{"formula": "cadmium/hafnium oxide interface", "xc": "ML-DFT (r2SCAN)", "remark": "a learned potential made the glass", "unrelaxed work of separation [J/m²]": 0.5}
{"formula": "Ti3Sb/silica interface", "xc": "ML-DFT (r2SCAN)", "remark": "a learned potential made the glass", "unrelaxed work of separation [J/m²]": 0.8}
{"formula": "crystalline PtNb/hafnium oxide interface, with 7 O/nm² at the interface", "xc": "ML-DFT (r2SCAN)", "remark": "a learned potential made the glass", "unrelaxed work of separation [J/m²]": 3.5}
{"formula": "Pt3Ru/hafnium oxide interface", "xc": "ML-DFT (r2SCAN)", "remark": "a learned potential made the glass", "unrelaxed work of separation [J/m²]": 1.6}
{"formula": "Lu3Ti/zirconia interface", "xc": "ML-DFT (r2SCAN)", "remark": "a learned potential made the glass", "unrelaxed work of separation [J/m²]": 4.9}
{"formula": "Ru3Hf/silica interface", "xc": "ML-DFT (r2SCAN)", "remark": "a learned potential made the glass", "unrelaxed work of separation [J/m²]": 1.6}
{"formula": "crystalline HfYN2/alumina interface", "xc": "ML-DFT (r2SCAN)", "remark": "a learned potential made the glass", "unrelaxed work of separation [J/m²]": 1.7}
{"formula": "largely disordered rhenium/hafnium oxide interface, with 7 O/nm² at the interface", "xc": "ML-DFT (r2SCAN)", "remark": "a learned potential made the glass", "unrelaxed work of separation [J/m²]": 2.1}
{"formula": "largely disordered Lu3Nb/alumina interface", "xc": "ML-DFT (r2SCAN)", "remark": "a learned potential made the glass", "unrelaxed work of separation [J/m²]": 4.7}
{"formula": "Sr3Ti/zirconia interface, with 4.5 O/nm² at the interface", "xc": "ML-DFT (r2SCAN)", "remark": "a learned potential made the glass", "unrelaxed work of separation [J/m²]": 3.5}
{"formula": "VMn on amorphous HfO2", "xc": "ML-DFT (r2SCAN)", "remark": "a learned potential made the glass", "unrelaxed work of separation [J/m²]": 3.3}
{"formula": "Re3Hf/alumina interface", "xc": "ML-DFT (r2SCAN)", "remark": "a learned potential made the glass", "unrelaxed work of separation [J/m²]": 3.0}